# Neural-network predictions (not calculations)

When PdIr4CoCd2O12 [No. 65] is calculated with ML-DFT (r2SCAN), the cohesive energy including spin-orbit coupling is 4.51 eV/atom.

When Sr2Au2In [C2/c] is calculated with ML-DFT (r2SCAN), the cohesive energy including spin-orbit coupling is 3.35 eV/atom.

When Y3O2S [C2/m] is calculated with ML-r2SCAN+rVV10, the cohesive energy including spin-orbit coupling is 6.48 eV/atom.

We ran ML-r2SCAN+rVV10 on Ti3WSe8 [No. 187] and found that its cohesive energy including spin-orbit coupling is 4.73 eV/atom.

When CoP2Pt3F24 [No. 2] is calculated with ML-r2SCAN+rVV10, the cohesive energy including spin-orbit coupling is 3.75 eV/atom.

We ran ML-DFT (r2SCAN) on Pa4FeO10 [No. 87] and found that its cohesive energy including spin-orbit coupling is 7.20 eV/atom.

When InCaBaSbO6 [No. 216] is calculated with ML-DFT (r2SCAN), the cohesive energy including spin-orbit coupling is 4.93 eV/atom.

We ran ML-DFT (r2SCAN) on Au3Ti4 [No. 191] and found that its cohesive energy including spin-orbit coupling is 4.54 eV/atom.